Surrogate-model predictions

When Sn in interstitial configuration carrying total charge +2 in ZrO2 in P21/c (monoclinic) is calculated with estimated r2SCAN, the migration enthalpy is 2.48 eV.

We ran estimated HSE06 on interstitial Li next to interstitial Li in zinc-blende GaAs (remark: shallow levels aren't counted) and found that its E(+2/0) − E_VBM is 1.26 eV.

We ran surrogate HSE06 on a complex of the C-on-O substitution and the Si interstitial at nearest-neighbour separation in α-quartz SiO2 and found that its binding energy (positive if they attract) (Fermi level at the conduction band's bottom) is 0.73 eV.

When the first-neighbour pair formed by the P-on-C substitution and an extra Na atom between lattice sites in 4H-SiC is calculated with estimated HSE06, the binding energy (positive if they attract) (P_C(+1) + Na_i(+1) → P_C–Na_i(+2)) is -0.33 eV.

When Ni interstitial, q = 0 in rhombohedral LaAlO3 is calculated with ML-estimated r2SCAN, the kinetic barrier to long-range diffusion is 1.23 eV.

When Si on the O sublattice as a nearest neighbour of Ca substituting for Al in α-Al2O3 is calculated with estimated HSE06, the binding energy (positive if they attract) (between neutral defects) is 3.35 eV.

When the nearest-neighbour configuration of the H interstitial and Ti substituting for Y in bixbyite Y2O3 is calculated with surrogate HSE06, the fixed-charge binding energy for Ti_Y(+1) + H_i(+1) → Ti_Y–H_i(+2) is 0.2 eV.

We ran estimated r2SCAN on the Ag_Ir-V_Ir pair in fcc Ir and found that its kinetic barrier to long-range diffusion is 2.46 eV.

When a nearest-neighbor pair of Cd replacing an Al atom and Be in place of one Al atom in wurtzite AlN is calculated with estimated HSE06 (remark: shallow levels aren't counted), the depth of the 0/-1 level below the CBM is 4.7 eV.

When a nearest-neighbor pair of a Ni interstitial and N on the S site in 2H-MoS2 in P63/mmc is calculated with ML-predicted HSE06, the binding energy (positive if they attract) (Fermi level at mid-gap) is 0.9 eV.

We ran surrogate HSE06 on a C_i interstitial beside N on the As site in In0.5Ga0.5As, with In and Ga in alternate (001) planes (the real alloy is mostly random) (remark: shallow levels aren't counted) and found that its energy of the +2/0 transition below the conduction band bottom is 0.4 eV.

When the interstitial N atom [-3] in monoclinic HfO2 is calculated with estimated HSE06, the activation energy for migration is 2.06 eV.